A fitted model's guesses for real and hypothetical materials (not first-principles results).

- Ca2ZrSi8O20 (I422): ML-DFT-r2SCAN size of hydrostatic d 0.0 pC/N
- MgZnTe2 (Cm): ML-r2SCAN+rVV10 and r2SCAN size of hydrostatic d 0.3 pC/N
- CaMg2CrN4 (Pmn21): ML-DFT-r2SCAN size of hydrostatic d 1.2 pC/N
- ThSiSeS3 (C2): ML-DFT-r2SCAN size of hydrostatic d 3.6 pC/N
- CaHgSe2 (P-4m2): ML-r2SCAN+rVV10 and r2SCAN size of hydrostatic d 0.3 pC/N
- MgZnAg4Ge2S8 (P3): ML-DFT-r2SCAN size of hydrostatic d 0.4 pC/N
- AgIn3P2Te2 (P-4m2): ML-r2SCAN+rVV10 and r2SCAN size of hydrostatic d 0.0 pC/N
- Cu2FeAlRh2O7 (R3m): ML-PBEsol+U size of hydrostatic d 0.2 pC/N
- Lu4Co4O11 (Pm): ML-DFT-r2SCAN size of hydrostatic d 3.7 pC/N
- GaO (P41212): ML-DFT-r2SCAN size of hydrostatic d 0.0 pC/N
- SrZn2CrN4 (Pmn21): ML-DFT-r2SCAN size of hydrostatic d 0.9 pC/N
- Na3Mg2NbO6 (P3112): ML-DFT-r2SCAN size of hydrostatic d 0.2 pC/N
- Ge3YSe4Br (P1): ML-DFT-r2SCAN size of hydrostatic d 11.3 pC/N
- SrBiGaB2O7 (Cmm2): ML-DFT-r2SCAN size of hydrostatic d 1.0 pC/N
- ZnAsGe (C2): ML-DFT-r2SCAN size of hydrostatic d 1.5 pC/N
- Hg3GaInSe6 (R3): ML-DFT-r2SCAN size of hydrostatic d 2.1 pC/N